Estimated by a model fitted to DFT

Within ML-r2SCAN, the interstitial Br atom carrying total charge -1 in rhombohedral YOF is found to have a diffusion barrier of 1.26 eV.

Interstitial Lu diffusion in BAs [F-43m] (zinc-blende, charge +3) was studied in ML-r2SCAN, where its hopping barrier for long-range diffusion equals 2.45 eV.

Ni_In–V_In pair in the -2 charge state in In2O3 (bixbyite) was studied in surrogate HSE06, where its migration barrier equals 2.24 eV.

Within surrogate HSE06, the Hf_Si–V_Si complex [-2] in 3C-SiC is found to have a migration barrier of 4.12 eV.